Estimated by a model fitted to DFT

PrPt2(110) (Fd-3m)/aluminum arsenide (110) (F-43m) interface; ML-r2SCAN+rVV10 (remark: this method failed a lab check: work of separation); work of separation: 2 J/m²
thallium(0001)/scandium nitride (001) (rock salt structure) interface; ML-r2SCAN+rVV10 (remark: this method failed its lab check); work of separation: 0.7 J/m²
lead(001)/molybdenum monoboride (112) (α-MoB structure) interface; ML-r2SCAN+rVV10 (remark: this method has passed no lab check, and failed one on pairs that react); work of separation: 1.7 J/m²
lanthanum monotelluride (100) (Fm-3m)/tin disulfide (0001) (P-3m1) interface; ML-r2SCAN+rVV10 (remark: this method failed a lab check: work of separation); work of separation: 1.6 J/m²